{"compound": "Mg13Se7S6", "space_group": "#166", "system": "S_Mg", "method": "ML-r2SCAN+rVV10 with HSE06 band edges", "remark": "further charges may be stable", "E(+1/0) - E_VBM [eV]": 0.48}
{"compound": "LaPS4", "space_group": "#142", "system": "F_S, Δμ at the growth limit of lowest defect ΔH_f", "method": "ML-r2SCAN+rVV10 with HSE06 band edges", "remark": "further charges may be stable", "ΔH_f (E_F = E_VBM + E_g/2) [eV]": 1.38}
{"compound": "NaAlI4", "space_group": "#62", "system": "Te_I", "method": "an ML model of the study of a defect (r2SCAN+rVV10, against HSE06's band edges)", "remark": "further charges may be stable", "defect formation enthalpy at mid-gap E_F under the growth conditions most favourable to the defect [eV]": 0.98}
{"compound": "Rh(001)/Li2O(110) stack", "method": "ML-r2SCAN+rVV10", "remark": "this method failed a lab check", "work of interfacial separation per unit area [J/m2]": 1.56}
{"compound": "glassy Al0.61La0.25Si0.14O1.57", "method": "ML-DFT-r2SCAN", "remark": "a learned potential made the glass", "estimated bandgap with tail states [eV]": 4.24}
{"compound": "GaAs0.1875Sb0.8125/Al0.25Ga0.75As0.25Sb0.75 on GaSb(001)", "method": "ML-HSE06+SOC", "remark": "this method failed a lab check", "band offset CBM(Al0.25Ga0.75As0.25Sb0.75) − CBM(GaAs0.1875Sb0.8125) [eV]": 0.18}
{"compound": "TiNiP2", "space_group": "#129", "system": "V_P[0], P-rich", "method": "ML-r2SCAN+rVV10", "E_f [eV]": 1.45}
{"compound": "α-SeO2(100) deposited on rhombohedral CaMgC2O6(10-14)", "method": "ML-r2SCAN+rVV10 with HSE06 band edges", "band offset VBM(SeO2) − VBM(CaMgC2O6) [eV]": -1.32}